ML estimates for materials that may not exist (not first-principles results).

Calculations on Y<sub>2</sub>In<sub>4</sub>C<sub>3</sub>S<sub>3</sub> (C2/c, monoclinic) with ML-r2SCAN yield a predicted E<sub>g</sub>^dir of 0.9 eV.
Calculations on Ca<sub>3</sub>ZrNb<sub>3</sub>N<sub>8</sub> (R-3m, rhombohedral) with ML-r2SCAN yield an unscreened Drude plasma energy of 3.0 eV.
Calculations on amorphous La<sub>0.67</sub>Zr<sub>0.33</sub>O<sub>0.175</sub>N<sub>0.993</sub> with ML-r2SCAN+rVV10 (remark: a learned potential made the glass) yield an average cation coordination of 5.5.
Calculations on monocalcium aluminate (Cmcm, orthorhombic) with ML-r2SCAN+U yield a phonon free energy at 200 K of 75 meV per atom.
Calculations on Li<sub>12</sub>PoTe<sub>3</sub>Se<sub>12</sub>Br<sub>4</sub> (P2, monoclinic) with ML-r2SCAN+rVV10 shifted to the HSE06 gap yield an absorption threshold for vertical transitions at α = 10 μm⁻¹ of 2.7 eV.
Calculations on trigonal CaCd<sub>2</sub>Sb<sub>2</sub> (0001) on top of tetragonal Zn<sub>3</sub>P<sub>2</sub> (001) with ML-r2SCAN+rVV10 with HSE06 band edges yield an electron barrier from the substrate into the film of -0.3 eV.
Calculations on KCa2CeCdS5 (R-3m) with ML-r2SCAN+rVV10 yield a phonon free energy at 298 K of -19 meV per atom.
Calculations on a neutral Ga vacancy in Mg6Ga3As3P4 (Ima2) (Ga-rich) with ML-r2SCAN+rVV10 yield an E<sub>f</sub> (unrelaxed) of 3.9 eV.